Estimates, from a fitted model

It is known that NiPdO2 has an ML-estimated work function φ of 4.90 eV.